These calculated values have been blurred a little, so none is exact

Mg on Ga's site next to S on O's site in β-Ga2O3 (C2/m) was studied in approximate DFT-HSE06 (remark: Mg_Ga–S_O(+5) has rearranged away from the named sites; Mg_Ga–S_O(+5) may not be converged; S_O(+4) may not be converged; the host may rearrange around S_O(+4)), where its pairing energy for (Mg$_{\mathrm{Ga}}$–S$_{\mathrm{O}}$)$^{5+}$ formed from Mg$_{\mathrm{Ga}}^{1+}$ + S$_{\mathrm{O}}^{4+}$ (> 0 is attractive) equals 3.61 eV.
Within approximate DFT-HSE06, the silicon–vacancy complex (Si$_{\mathrm{Hf}}$–V$_{\mathrm{Hf}}$) in monoclinic hafnia (remark: Si_Hf–v_Hf(-4) may not be converged; Si_Hf–v_Hf can rearrange into a lower defect; some electrons of Si_Hf(-2) may be the host's own; v_Hf(-4) may not be converged) is found to have a pairing energy for Fermi level at the conduction band minimum (> 0 is attractive) of 0.69 eV.
Interstitial cobalt (Co$_{\mathrm{i}}$) diffusion in bixbyite scandia (Ia$\bar{3}$, No. 206) (1+ charge state, unpaired electrons: 2) was studied in approximate DFT-r2SCAN, where its migration barrier for 3D percolation equals 1.51 eV.
F on O's site next to a vacancy of O in Si2N2O (Cmc21) was studied in approximate DFT-HSE06 (remark: at or just beyond a band edge in HSE06), where its ε(2−/3−) − E$_{v}$ equals 6.28 eV.
The gallium–nitrogen complex (Ga$_{\mathrm{Al}}$–N$_{\mathrm{O}}$) in theta-aluminum oxide was studied in approximate DFT-HSE06, where its ε(1+/0) − E$_{v}$ equals 1.33 eV.
The scandium–beryllium complex (Sc$_{\mathrm{Ga}}$–Be$_{\mathrm{i}}$) in wurtzite gallium nitride was studied in approximate DFT-HSE06 (remark: at or just beyond a band edge in HSE06), where its ε(2+/1+) − E$_{v}$ equals 3.09 eV.
Within approximate DFT-HSE06, the cadmium–zinc complex (Cd$_{\mathrm{In}}$–Zn$_{\mathrm{In}}$) in zinc-blende indium phosphide (remark: Cd_In–Zn_In(-1) may not be converged) is found to have a pairing energy for (Cd$_{\mathrm{In}}$–Zn$_{\mathrm{In}}$)$^{1-}$ formed from Cd$_{\mathrm{In}}^{1-}$ + Zn$_{\mathrm{In}}^{1-}$ + h⁺ (> 0 is attractive) of -0.16 eV.
Within approximate DFT-r2SCAN, interstitial sulfur (S$_{\mathrm{i}}$) diffusion in cuprite copper(I) oxide (Pn$\bar{3}$m, No. 224) (neutral charge state, unpaired electrons: 2) is found to have a migration barrier for 3D percolation of 0.78 eV.